Machine-learning estimates, not calculations

- Pm-3m CoGa(111) on R-3m B6O(0001): ML-predicted r²SCAN+rVV10 (remark: this method failed a lab check: work of separation) work of separation 3.53 J/m²
- tetragonal TlInSe2(110)/antifluorite Na2O(110) stack: ML-predicted r²SCAN+rVV10 work of separation 1.13 J/m²
- P-3m1 Ta2C(01-11) on F-43m AlP(100): ML-predicted r²SCAN+rVV10 (remark: this method failed a lab check: work of separation) work of separation 2.56 J/m²
- Fm-3m Ir(111) on Fd-3m YRh2(110): ML-predicted r²SCAN+rVV10 work of separation 4.3 J/m²
- cubic ZnSe(110)/hexagonal perovskite Ba5Ta4O15(0001) stack: ML-predicted r²SCAN+rVV10 work of separation 0.34 J/m²
- β-Mn-type Mo3Al2C(110)/C15 ScNi2(110) stack: ML-predicted r²SCAN+rVV10 work of separation 4.66 J/m²
- P63/mcm Ta5N6(0001) on Fm-3m PrH2(111): ML-predicted r²SCAN+rVV10 work of separation 1.72 J/m²
- orthorhombic Sb2Se3(101)/tetragonal AgLaOS(001) stack: ML-predicted r²SCAN+rVV10 work of separation 0.68 J/m²
- Fm-3m Ir2P(111) on P-3m1 La2O2S(0001): ML-predicted r²SCAN+rVV10 (remark: this method failed a lab check: work of separation) work of separation 1.64 J/m²
- orthorhombic PtGe(001)/hexagonal Ta4AlC3(0001) stack: ML-predicted r²SCAN+rVV10 work of separation 3.59 J/m²
- tetragonal Ti2N(110)/orthorhombic SrSi6N8(110) stack: ML-predicted r²SCAN+rVV10 (remark: this method failed a lab check: work of separation) work of separation 4.42 J/m²
- rhombohedral MoB2(10-14)/tetragonal Sn(110) stack: ML-predicted r²SCAN+rVV10 work of separation 2 J/m²